Machine-learning estimates, not calculations

* wurtzite GaN (P63mc), Se on N's site next to interstitial H: ML-HSE06 binding energy (positive if they attract) (Se_N(+1) + H_i(+1) → Se_N–H_i(+2)) -0.51 eV
* rutile TiO2, Ti monovacancy directly beside a single Na interstitial: surrogate HSE06 charge-conserving binding energy for v_Ti(-3) + Na_i(+1) → v_Ti–Na_i(-2) 0.87 eV
* wurtzite AlN, P on Al's site next to Ti on Al's site: ML-predicted HSE06 energy lowering upon pairing, P_Al(+2) + Ti_Al(0) → P_Al–Ti_Al(+2) 0.22 eV
* 4H-SiC (P63mc), fluorine replacing a carbon atom paired with a carbon interstitial: surrogate HSE06 energy gain upon F_C(+1) + C_i(+1) → F_C–C_i(+2) 2.88 eV